# ML estimates

* Cd3 Se1 Te3 Zn1 in R3m, No. 160: ML-r2SCAN+D4 average lattice thermal conductivity κ<sub>L</sub> at 300 K without isotope scattering (Boltzmann transport equation, r2SCAN) 4.0 W/(m·K)
* Zr4IrRu3 in R3: ML-r²SCAN bulk modulus B<sub>0</sub> 190 GPa
* Cr3 Se13 Sn3 Y4 Zr2 in P2<sub>1</sub>/c, No. 14: ML-r²SCAN (remark: without LO-TO splitting) ω<sub>max</sub>(Γ) 250 1/cm
* RuAl (100) grown on orthorhombic BaTiO<sub>3</sub> (100): ML-r2SCAN+rVV10 (remark: this method failed a lab check) W<sub>sep</sub> 3.31 J/m²
* Co1 Ra1 Se3 Sr1 in Pnma, No. 62: ML-HSE06 optical dielectric constant 5.53
* Pb2ZnMoO6 in I4/m, (001) surface: ML-r²SCAN ionization potential 5.69 eV
* amorphous Ga93Si7 oxide: ML-r2SCAN+rVV10 (remark: a learned potential made the glass) ρ 4.99 g/cm³
* junction between GaAs and In<sub>x</sub>Al<sub>1−x</sub>As (x = 0.375) on GaAs(001): ML-HSE06 + SOC (remark: this method failed a lab check) valence-band offset (first layer minus the second layer) 0.19 eV
* Li<sub>3</sub>As (0001)/Be<sub>2</sub>C (111) stack: ML-r2SCAN+rVV10 with HSE06 band edges valence-band offset (film minus the substrate) -0.21 eV
* F10H8PtN2O6As2 in P-1: ML-r2SCAN+rVV10 estimated E<sub>g</sub> 2.86 eV
* SrHCl (001)/MgSb<sub>2</sub>O<sub>6</sub> (100) stack: ML-r2SCAN+rVV10 with HSE06 band edges valence-band offset (film minus the substrate) 2.28 eV
* Im-3m Fe(110) on I41/a SrZnF4(001): ML-r2SCAN+rVV10 (remark: this method failed a lab check) W<sub>sep</sub> 0.94 J/m²
* Al1 As1 O8 Sc1 Ta1 in P1, No. 1: ML-r²SCAN ε(0) 19.0
* Sb1 Sc2 Te5 in C2/m, No. 12: ML-HSE06 estimated E<sub>g</sub> 0.00 eV
* As3 La2 Ni4 Sn1 in P-4m2, No. 115: ML-r2SCAN, quasi-harmonic to first order r²SCAN orientation-averaged coefficient of linear thermal expansion at 300 K 13.7 ppm/°C
* amorphous 78SiO<sub>2</sub>·15.2Al<sub>2</sub>O<sub>3</sub>·6.7B<sub>2</sub>O<sub>3</sub>: ML-r2SCAN with HSE06's shift (remark: a learned potential made the glass; this method failed a lab check) estimated Tauc optical gap 6.93 eV
* Fm-3m SrF2(110) on F-43m AlSb(110): ML-r2SCAN+rVV10 (remark: this method failed a lab check) W<sub>sep</sub> 0.80 J/m²
* BaPtSi2 in Pmmn: ML-r²SCAN bulk modulus B<sub>0</sub> 76 GPa
* AlF<sub>3</sub> (01-12)/ZnIn<sub>2</sub>Se<sub>4</sub> (100) stack: ML-r2SCAN+rVV10 with HSE06 band edges valence-band offset (film minus the substrate) -5.70 eV
* Si2 V1 W1 in I4/mmm, No. 139: ML-r²SCAN estimated E<sub>g</sub> 0.00 eV
* LaRu<sub>2</sub> in contact with Ge (111): ML-r2SCAN with HSE06 band edges (remark: this method failed a lab check) barrier height Φ<sub>Bn</sub> 0.53 eV
* CuIn5S8 in P-42m: ML-r²SCAN modulus of elasticity in shear 18.7 GPa
* (001) C9 Ca4 Ge2 Ta6 W6 surface in C2/m, No. 12: an ML model of the study of adsorption in HSE06+D4 (starting from r2SCAN's structures) ΔE<sub>ads</sub> of S (HSE06-D4) -1.91 eV
* Ag3 Cu12 Mg9 Ti8 in R32, No. 155: ML-r²SCAN bulk modulus B<sub>0</sub> 99 GPa
* Ag1 Ga1 Hg2 Te4 in I-42m, No. 121: ML-r²SCAN average lattice thermal conductivity κ<sub>L</sub> at 300 K without isotope scattering (Boltzmann transport equation, r2SCAN) 0.65 W/(m·K)
* In0.125Al0.875Sb/Al0.25Ga0.75As0.3125Sb0.6875 on In0.75Al0.25As(001): ML-HSE06 + SOC (remark: this method failed a lab check) conduction-band offset (second layer minus the first layer) -0.24 eV
* Ca (001)–AlF<sub>3</sub> (01−12) interface: ML-r2SCAN+rVV10 (remark: this method failed a lab check) W<sub>sep</sub> 1.27 J/m²
* amorphous (Al<sub>2</sub>O<sub>3</sub>)<sub>0.87</sub>(Y<sub>2</sub>O<sub>3</sub>)<sub>0.13</sub>: ML-r2SCAN with HSE06's shift (remark: a learned potential made the glass; this method failed a lab check) estimated Tauc optical gap 5.80 eV
* Au1 Mg1 Zn3 in P2<sub>1</sub>/m, No. 11: ML-r²SCAN estimated E<sub>g</sub> 0.00 eV
* MgI<sub>2</sub> (0001) with a V<sub>2</sub>AlC (0001) overlayer: ML-r2SCAN+rVV10 with HSE06 band edges (remark: this method failed a lab check) barrier height Φ<sub>Bn</sub> 0.81 eV
* F5 Ga1 V1 in C2/c, No. 15: ML-r2SCAN+U hole effective mass 20.9 m0
* MoB<sub>2</sub> (10-11) grown on MgB<sub>2</sub> (10-11): ML-r2SCAN+rVV10 (remark: this method failed a lab check) W<sub>sep</sub> 3.62 J/m²